Approximate values from a learned model for materials that may not exist (not first-principles results).

an ML model of a calculation of effective masses (r2SCAN on HSE06's structure, without spin-orbit coupling) gives orthorhombic Cd3La4O9 (space group Cmm2, #35) a mean hole mass of 2.20 mₑ. ML-r²SCAN predicts that rhombohedral Sr3Gd4O9 (space group R3, #146) has a hole mass of 5.4 m_e. ML-r2SCAN+rVV10 gives triclinic Ba11Ni2Bi5Sb3 (space group P-1, #2) a hole mass of 2.41 m_e. ML-r²SCAN gives Gd5O4(TeO3)2Cl3 (space group C2/m) a hole mass of 4.9 m_e. ML-r²SCAN predicts that Mn3Al2Cr2Ga2Se4S8 (space group P-1) has a hole mass of 3.2 m_e. ML-r2SCAN+U predicts that orthorhombic NH4MnRu2O8 (space group Pnma, #62) has a hole mass of 3.8 m_e. ML-r²SCAN gives triclinic BaSr2As6O18 (space group P-1, #2) a hole mass of 12.3 m_e. ML-r2SCAN+rVV10 predicts that trigonal ordered Cs0.25Rb0.75TbTe2 (space group P3m1, #156) has a hole mass of 0.58 m_e. ML-r2SCAN+rVV10, without spin-orbit coupling, averaged at 300 K, over all directions predicts that monoclinic CdAg2SnHg2Te3S9 (space group Cm, #8) has a mean hole mass of 1.02 mₑ. ML-r2SCAN+rVV10 gives triclinic C24H20O10As2 (space group P-1, #2) a hole mass of 6.6 m_e. ML-r2SCAN+U gives monoclinic K3FeSiO4(TiO3) (space group P21/m, #11) a hole mass of 12.5 m_e. ML-r2SCAN+rVV10 predicts that monoclinic GeTa2O7 (space group P21/c, #14) has a hole mass of 4.2 m_e. ML-r2SCAN+U gives rhombohedral AlW(PO4)3 (space group R-3, #148) a hole mass of 8.8 m_e. ML-r2SCAN+rVV10 gives triclinic C16H12BrIO (space group P-1, #2) a hole mass of 7.1 m_e. ML-r²SCAN gives monoclinic CaMgCrO4Cl (space group C2/c, #15) a hole mass of 14.7 m_e. ML-r²SCAN predicts that triclinic Na3Y2B2AsO9 (space group P-1, #2) has a hole mass of 7.8 m_e. ML-r²SCAN gives monoclinic K2MgPd2O6 (space group C2/m, #12) a hole mass of 3.8 m_e. ML-r2SCAN+rVV10 predicts that triclinic C17H21N (space group P-1, #2) has a hole mass of 8.3 m_e. ML-r2SCAN+rVV10 predicts that Rb4Mg2Sn3TeS12 (space group Pna21) has a hole mass of 4.8 m_e. ML-r²SCAN gives C5H3NO3S (space group Pna21) a hole mass of 6.2 m_e. ML-r2SCAN+rVV10 gives orthorhombic CaYAgS3 (space group Cmcm, #63) a hole mass of 1.02 m_e. ML-r2SCAN+rVV10 gives orthorhombic CsPrTeBr2 (space group Cmcm, #63) a hole mass of 0.76 m_e. ML-r2SCAN+U predicts that monoclinic BaAgPuO5 (space group C2/c, #15) has a hole mass of 4.1 m_e. ML-r²SCAN gives orthorhombic Cs2H3AlO4 (space group Ibam, #72) a hole mass of 8.4 m_e. ML-r2SCAN+U gives rhombohedral CsPaI6 (space group R-3, #148) a hole mass of 2.26 m_e. ML-r²SCAN gives cubic Cs3AlH6 (space group Fm-3m, #225) a hole mass of 1.17 m_e. ML-r²SCAN gives Zn3Ir2Pd2S8 (space group P42/mnm) a hole mass of 1.61 m_e. ML-r²SCAN gives trigonal FrAl(TeO4)2 (space group P-3m1, #164) a hole mass of 3.8 m_e. ML-r2SCAN+rVV10 predicts that monoclinic C6H6BNO4 (space group P21/c, #14) has a hole mass of 7.7 m_e. ML-r2SCAN+U predicts that Ba2Fe5Si3F30 (space group P-1) has a hole mass of 48 m_e. ML-r²SCAN predicts that Sr2NpAmO6 (space group Imm2) has a hole mass of 4.2 m_e. ML-r2SCAN+rVV10 gives triclinic S13H14N4O4 (space group P-1, #2) a hole mass of 8.3 m_e.